Estimated by a model fitted to DFT

| formula | space group | case | method | result |
|---|---|---|---|---|
| HfO2 | Pca21 | first-neighbour pair formed by Y on the Hf sublattice and Sn at a site normally held by Hf | ML-estimated HSE06 | binding energy, neutral complex from neutral partners 0.16 eV |
| w-AlN | - | C substituting for Al paired with Si in place of one N atom | ML-estimated HSE06 | binding energy with the Fermi level at mid-gap 3.45 eV |
| wurtzite GaN | P63mc | Sn on Ga's site next to interstitial F | ML-predicted HSE06 | neutral complex dissociation energy 3.14 eV |
| orthorhombic Si2N2O | - | nearest-neighbor pair of an extra, interstitial sodium atom and fluorine substituting for nitrogen | ML-HSE06 | binding energy of the complex formed via F_N(-2) + Na_i(+1) → F_N–Na_i(-1) 3.04 eV |